Machine-learning estimates, not calculations

surrogate r²SCAN+rVV10 gives tetragonal MoSi₂(110) on a tetragonal YSi₂(001) substrate a work of separation (WoS) of 2.5 J m⁻². surrogate r²SCAN+rVV10 gives tetragonal Mn₂Au(103) on a fcc Au(100) substrate a work of separation (WoS) of 2.7 J m⁻². surrogate r²SCAN+rVV10 gives orthorhombic SrCaSn(100) on an orthorhombic Sr₂Si(100) substrate a work of separation (WoS) of 1.5 J m⁻². surrogate r²SCAN+rVV10 predicts that Tl(0001) on top of Ta-terminated Ta₂N(0001) (ε-Fe2N type) (remark: this method has passed no lab check, and failed one on pairs that react) has an interfacial cleavage energy of 2.3 J m⁻². surrogate r²SCAN+rVV10 gives P63/mmc Pm(0001) on Fm-3m K2Se(111) (remark: this method failed a lab check: work of separation) a work of separation (WoS) of 0.4 J m⁻². surrogate r²SCAN+rVV10 predicts that R-3m PtCoO2(0001) on P-3m1 Ge2As2Te5(0001) (remark: this method failed a lab check: work of separation) has a work of separation (WoS) of 3.1 J m⁻². surrogate r²SCAN+rVV10 predicts that Pnma TiSi(001) on I4/mmm NbPd3(101) has a work of separation (WoS) of 3.9 J m⁻². surrogate r²SCAN+rVV10 gives orthorhombic BaSi₂O₅(100) on a cubic SnTe(111) substrate a work of separation (WoS) of 0.7 J m⁻². surrogate r²SCAN+rVV10 gives B2 HoMg(100) on a β′-TaRu(110) substrate a work of separation (WoS) of 3.3 J m⁻². surrogate r²SCAN+rVV10 predicts that Pm-3m FeRh(110) on P213 CoSi(100) has a work of separation (WoS) of 3.9 J m⁻². surrogate r²SCAN+rVV10 predicts that hexagonal Nb₃Se₄(101̄0) on a cubic KZnF₃(110) substrate (remark: this method failed a lab check: work of separation) has a work of separation (WoS) of 1 J m⁻². surrogate r²SCAN+rVV10 gives I4/mmm TiAl3(101) on P212121 BaSiO3(001) (remark: this method failed a lab check: work of separation) a work of separation (WoS) of 1.3 J m⁻². surrogate r²SCAN+rVV10 predicts that P-6m2 NbN(10-10) on Pnma Ru2Si(010) has a work of separation (WoS) of 3 J m⁻². surrogate r²SCAN+rVV10 gives hexagonal SrPd₅(101̄0) on a cubic Cu₃Au(110) substrate a work of separation (WoS) of 3.1 J m⁻². surrogate r²SCAN+rVV10 gives Pd(111) on top of ZrN(001) (rock salt type) (remark: this method has passed no lab check, and failed one on pairs that react) an interfacial cleavage energy of 3.6 J m⁻². surrogate r²SCAN+rVV10 gives hexagonal Zn(101̄0) on a rhombohedral As(0001) substrate a work of separation (WoS) of 0.6 J m⁻². surrogate r²SCAN+rVV10 predicts that hexagonal Ta₄AlC₃(0001) on a cubic SrS(100) substrate (remark: this method failed a lab check: work of separation) has a work of separation (WoS) of 1.1 J m⁻². surrogate r²SCAN+rVV10 gives Zr(0001) on BaO(110) (rock salt structure) (remark: this method failed a lab check: a work of adhesion's change between two substrates) an interfacial cleavage energy of 2.2 J m⁻². surrogate r²SCAN+rVV10 gives cubic TiIr₃(100) on a L12 VIr₃(100) substrate a work of separation (WoS) of 8.1 J m⁻². surrogate r²SCAN+rVV10 predicts that Fm-3m PtIn2(111) on P63/m Sr3GaN3(0001) (remark: this method failed a lab check: work of separation) has a work of separation (WoS) of 1.6 J m⁻². surrogate r²SCAN+rVV10 predicts that Fm-3m ThSe(100) on Fm-3m ScN(100) (remark: this method failed a lab check: work of separation) has a work of separation (WoS) of 0.7 J m⁻². surrogate r²SCAN+rVV10 gives hexagonal MoN(112̄0) on a trigonal Sc₂C(0001) substrate a work of separation (WoS) of 3.7 J m⁻². surrogate r²SCAN+rVV10 predicts that Pnna BiNbO4(100) on P3121 GeO2(10-10) has a work of separation (WoS) of 2.1 J m⁻². surrogate r²SCAN+rVV10 gives sulvanite-type Cu₃TaTe₄(100) on a tetragonal AgGaS₂(101) substrate a work of separation (WoS) of 0.6 J m⁻². surrogate r²SCAN+rVV10 gives cubic BaNbO₃(100) on a cubic HfRu(111) substrate a work of separation (WoS) of 2.6 J m⁻². surrogate r²SCAN+rVV10 gives cubic CoSi(100) on a fcc Co(111) substrate a work of separation (WoS) of 4.1 J m⁻². surrogate r²SCAN+rVV10 gives rhombohedral Ti₂O₃(0001) on a tetragonal TiGa₃(001) substrate a work of separation (WoS) of 2 J m⁻². surrogate r²SCAN+rVV10 predicts that Pnma MoO3(100) on Pbca ZnSb(100) has a work of separation (WoS) of 0.3 J m⁻². surrogate r²SCAN+rVV10 gives P6/mmm NdGa2(10-12) on I-4 Ni3P(110) a work of separation (WoS) of 2.6 J m⁻². surrogate r²SCAN+rVV10 predicts that P4/mmm MnPd(110) on I-42d AgAlSe2(110) (remark: this method failed a lab check: work of separation) has a work of separation (WoS) of 1.5 J m⁻². surrogate r²SCAN+rVV10 predicts that Fm-3m Rb2S(111) on P213 OsSi(110) has a work of separation (WoS) of 0.8 J m⁻². surrogate r²SCAN+rVV10 predicts that I4/mmm TiAl3(001) on Pm-3m ErMg(111) has a work of separation (WoS) of 2.7 J m⁻².